Approximate values from a learned model for known or invented materials (not calculations):

Crystal & Symmetry & Case & Theory & Energy of formation [eV] \\
\hline
Bi₄Pt₃Ni & P2₁/m, No. 11 & neutral missing Pt atom, Pt-rich limit & ML-r2SCAN meta-GGA & 0.50 \\
ordered RbSi₀.₂₅Ge₀.₇₅HgSe₃ & C2/m, No. 12 & neutral missing Rb atom, Rb-rich limit & ML-r2SCAN+rVV10 & 3.82 \\
Ni₃In₆S₂ & R3̄m, No. 166 & neutral missing Ni atom, Ni-rich limit & ML-r2SCAN+rVV10 & 0.68 \\
Al₅Co₂Ti & I4/mmm, No. 139 & neutral missing Ti atom, Ti-rich limit & ML-r2SCAN meta-GGA & 2.28 \\
Sr4HfSiO8 & Cmmm & neutral Hf vacancy, Hf-rich & ML-r2SCAN meta-GGA & 15.56 \\
ruthenium & P6₃/mmc, No. 194 & neutral vacancy, Ru-rich limit & ML-r2SCAN meta-GGA & 2.75 \\
Ti₆CN₅ & C2/m, No. 12 & neutral missing N atom, N-rich limit & ML-r2SCAN meta-GGA & 3.08 \\
RhAgSe₂ & P2₁/m, No. 11 & neutral missing Ag atom, Ag-rich limit & ML-r2SCAN meta-GGA & 0.56 \\
EuCs₂I₂Cl₂ & I4/mmm, No. 139 & neutral missing Cl atom, Cl-rich limit & ML-r2SCAN+rVV10 & 4.75 \\
AgSmTe₂ & P4̄2₁m, No. 113 & neutral missing Te atom, Te-rich limit & ML-r2SCAN+rVV10 & 2.97 \\
Sr₆CaZrSc₆O₁₈ & R3̄, No. 148 & neutral missing Sr atom, Sr-rich limit & ML-r2SCAN meta-GGA & 8.63 \\
Cr₇Nb₁₂Dy₄O₂₈ & P2₁, No. 4 & neutral missing O atom, O-rich limit & ML-r2SCAN meta-GGA & 5.07 \\
Al₃Si₄Sb₃ & P1, No. 1 & neutral missing Sb atom, Sb-rich limit & ML-r2SCAN+rVV10 & 3.12 \\
Ca₈PoGe₄Sb₄S₂₁ & Fdd2, No. 43 & neutral missing Sb atom, Sb-rich limit & ML-r2SCAN meta-GGA & 1.17 \\
ZrPbBa₂O₆ & R3̄, No. 148 & neutral missing Pb atom, Pb-rich limit & ML-r2SCAN meta-GGA & 7.58 \\
Be₄SrO₅ & P2₁/c, No. 14 & neutral missing O atom, O-rich limit & ML-r2SCAN meta-GGA & 7.14 \\